## BaCoF5 (space group R3, #146)
ML-r2SCAN+U results
effective hole mass: 24.9 m0

## Hf3Ag8SeF24 (space group P21/m, #11)
ML-r2SCAN results
effective hole mass: 18.4 m0

## Zn7In2As2Se7 (space group F222, #22)
ML-r2SCAN results
effective hole mass: 0.56 m0

## NaBaP3O6N3H3 (space group C2/m, #12)
ML-r2SCAN results
effective hole mass: 5.4 m0

## Bi2LaO4I (space group P4/mmm, #123)
ML-r2SCAN results
effective hole mass: 0.88 m0

## Na2Zn2Si2O7 (space group Ama2)
ML-r2SCAN results
effective hole mass: 4.6 m0

## CaPbAlTaO6 (space group R3)
ML-r2SCAN results
effective hole mass: 1.50 m0

## GaSmO3 (space group R-3c, #167)
ML-r2SCAN results
effective hole mass: 1.59 m0

## Pb5(PO4)3Br (space group R-3m, #166)
ML-r2SCAN results
effective hole mass: 1.93 m0

## Co2VO5 (space group C2/c, #15)
ML-r2SCAN+U results
effective hole mass: 4.0 m0

## SrMgMnTe3 (space group Cc, #9)
ML-r2SCAN+rVV10 results
effective hole mass: 2.30 m0

## Zn3P2 (space group P42/nmc, #137)
ML-r2SCAN results
effective hole mass: 0.46 m0

## LuTiO3Br (space group C2/m, #12)
ML-r2SCAN+U results
effective hole mass: 2.31 m0

## Cs3SbBr6 (space group P42/m, #84)
ML-r2SCAN+rVV10 results
effective hole mass: 3.9 m0

## Li3InO4 (space group P2/c)
ML-r2SCAN results
effective hole mass: 2.51 m0

## NaSrP3 (space group C2/m, #12)
ML-r2SCAN+rVV10 results
effective hole mass: 1.24 m0

## Zn3GaO3N (space group P3m1, #156)
ML-r2SCAN results
effective hole mass: 2.02 m0

## CuCdP4O12 (space group P21/c, #14)
ML-r2SCAN results
effective hole mass: 16.8 m0

## SbP2O6F (space group C2/c, #15)
ML-r2SCAN results
effective hole mass: 3.13 m0

## LaGaSe2 (space group R-3m)
ML-r2SCAN results
effective hole mass: 0.299 m0

## La2ZnTiO6 (space group Ama2, #40)
ML-r2SCAN+U results
effective hole mass: 1.90 m0

## ZrTeO4 (space group I41/amd, #141)
ML-r2SCAN results
effective hole mass: 1.26 m0

## Na2ZnPt2O6 (space group C2/m, #12)
ML-r2SCAN results
effective hole mass: 3.6 m0

## Pb14H12BiN5O8 (space group Aea2, #41)
ML-r2SCAN+rVV10 results
effective hole mass: 1.64 m0

## Ti4As2O11 (space group P63mc)
ML-r2SCAN results
effective hole mass: 4.4 m0

## Cd3AsCl3 (space group Pm, #6)
ML-r2SCAN+rVV10 results
effective hole mass: 0.53 m0

## Ba2FeAsO (space group P21/m, #11)
ML-r2SCAN+rVV10 results
effective hole mass: 2.97 m0

## Te2H4N2O4 (space group P-1, #2)
ML-r2SCAN+rVV10 results
effective hole mass: 2.08 m0

## CsTl2F7 (space group Cmmm, #65)
ML-r2SCAN results
effective hole mass: 4.5 m0

## Be4TiN4 (space group P2/c)
ML-r2SCAN results
effective hole mass: 0.87 m0

## Fr4Na3Li9O8 (space group Pnma, #62)
ML-r2SCAN results
effective hole mass: 6.8 m0

## AlCrW2O8 (space group P2/c)
ML-r2SCAN+U results
effective hole mass: 7.0 m0